Estimated by a model fitted to DFT

Task: estimate the ML-predicted r2SCAN+rVV10 result for P63/mmc Ti2AlN(0001) on P63/mmc WB2(0001).
Answer: interfacial work of separation 7.16 J m-2

Q: What does ML-predicted r2SCAN+rVV10 give for TiAl (001) grown on GaP (100) (remark: this method failed a lab check: work of separation)?
A: The interfacial work of separation is 3.92 J m-2.

Task: estimate the ML-predicted r2SCAN+rVV10 result for MnIr (112) grown on WS2 (0001) (remark: this method failed a lab check: work of separation).
Answer: interfacial work of separation 1.06 J m-2

Task: estimate the ML-predicted r2SCAN+rVV10 result for I4/mmm Ba2HfS4(110) on R-3m NaScO2(0001).
Answer: interfacial work of separation 0.46 J m-2

Q: What does ML-predicted r2SCAN+rVV10 give for Mo (100) grown on BaMg2P2 (10-11) (remark: this method failed a lab check: work of separation)?
A: The interfacial work of separation is 1.65 J m-2.

Q: What does ML-predicted r2SCAN+rVV10 give for Pm-3m TbHg(110) on I4/mmm MoSi2(101)?
A: The interfacial work of separation is 2.84 J m-2.

Q: What does ML-predicted r2SCAN+rVV10 give for AcH2 (111) grown on RbSmO2 (0001) (remark: this method failed a lab check: work of separation)?
A: The interfacial work of separation is 0.14 J m-2.

Task: estimate the ML-predicted r2SCAN+rVV10 result for Fm-3m NiSi2(110) on F-43m BP(110) (remark: this method failed a lab check: work of separation).
Answer: interfacial work of separation 2.39 J m-2

Task: estimate the ML-predicted r2SCAN+rVV10 result for P63/mmc CuS(0001) on Cmcm Al2TiO5(011) (remark: this method failed a lab check: work of separation).
Answer: interfacial work of separation 0.56 J m-2

Q: What does ML-predicted r2SCAN+rVV10 give for Au(111) on Si-ended Ti3SiC2(0001) (312 MAX structure) (remark: this method has passed no lab check, and failed one on pairs that react)?
A: The interfacial work of separation is 2.84 J m-2.

Q: What does ML-predicted r2SCAN+rVV10 give for Pt(001) on ScN(001) (rock salt structure) (remark: this method failed its lab check)?
A: The interfacial work of separation is 2.2 J m-2.

Q: What does ML-predicted r2SCAN+rVV10 give for RuSb2 (110) grown on SrTa2O6 (100)?
A: The interfacial work of separation is 0.58 J m-2.

Task: estimate the ML-predicted r2SCAN+rVV10 result for Mg (0001) grown on Pt2Te3 (0001).
Answer: interfacial work of separation 0.73 J m-2

Task: estimate the ML-predicted r2SCAN+rVV10 result for TiAl (110) grown on NiSi (011).
Answer: interfacial work of separation 3.02 J m-2

Task: estimate the ML-predicted r2SCAN+rVV10 result for CaCrO4 (100) grown on LuNbO4 (22-1).
Answer: interfacial work of separation 1.08 J m-2

Q: What does ML-predicted r2SCAN+rVV10 give for ThGe (100) grown on TaSi2 (0001)?
A: The interfacial work of separation is 2.77 J m-2.

Task: estimate the ML-predicted r2SCAN+rVV10 result for Sb2Te (0001) grown on SrNb6O16 (010) (remark: this method failed a lab check: work of separation).
Answer: interfacial work of separation 0.45 J m-2

Q: What does ML-predicted r2SCAN+rVV10 give for Ta2C (0001) grown on V (100)?
A: The interfacial work of separation is 4.76 J m-2.

Q: What does ML-predicted r2SCAN+rVV10 give for CoPt (100) grown on cubic La (111)?
A: The interfacial work of separation is 4.38 J m-2.

Task: estimate the ML-predicted r2SCAN+rVV10 result for Th (110) grown on TaSe3 (10-2).
Answer: interfacial work of separation 2.42 J m-2

Q: What does ML-predicted r2SCAN+rVV10 give for Rh (111) grown on RbHoS2 (0001) (remark: this method failed a lab check: work of separation)?
A: The interfacial work of separation is 0.41 J m-2.

Q: What does ML-predicted r2SCAN+rVV10 give for Ti5Al2C3 (0001) grown on Zr (10-10)?
A: The interfacial work of separation is 3.59 J m-2.

Q: What does ML-predicted r2SCAN+rVV10 give for a Sb (0001)/Y-terminated YB2 (0001) (aluminium diboride type) stack (remark: this method has passed no lab check, and failed one on pairs that react)?
A: The interfacial work of separation is 1.47 J m-2.

Task: estimate the ML-predicted r2SCAN+rVV10 result for CoSi (100) grown on NiSi (001).
Answer: interfacial work of separation 3.06 J m-2